Machine-learning estimates for materials that may not exist.

Crystal  Symmetry  System  Method  Remark  Result
bilayer Nb2O5  -  -  ML-r2SCAN+rVV10  this method failed a lab check  separation energy per unit area 0.44 J/m^2
Na2HfF6  P-62m  -  ML-r²SCAN  -  low-frequency dielectric constant 9
C6H14CuN2O6  P21  -  ML-HSE06  -  estimated energy band gap 4.1 eV
EuSnP  P-1  -  ML-r2SCAN+rVV10  -  heat of formation -0.9 eV atom⁻¹
Tm(0001) with a NaCl(100) overlayer  -  -  ML-r2SCAN+rVV10  this method failed a lab check  work of separation per unit area 0.7 J/m^2
Ho2C2Se  C2/c  -  ML-r²SCAN  -  Drude plasma frequency 2.2 eV
YAgGe2  P21/m  -  ML-r²SCAN  -  heat of formation -0.4 eV atom⁻¹
(As4S5)(S8)3  P1  -  ML-r2SCAN+rVV10  -  estimated energy band gap 2.4 eV
Nb4Zn4SnIr3  P4/nmm  -  ML-r²SCAN  -  estimated energy band gap 0.0 eV
GeV2O6  C2/m  -  ML-r2SCAN+U  -  shear modulus G 104 GPa
KPrTe2(0001) with a TaRu(101) overlayer, coincidence cell 2  -  -  ML-r2SCAN+rVV10  this method failed a lab check  work of separation per unit area 0.4 J/m^2
PdRhTe4  P2/m  (20-3) slab  ML-r2SCAN+rVV10  -  surface energy per unit area 0.6 J/m^2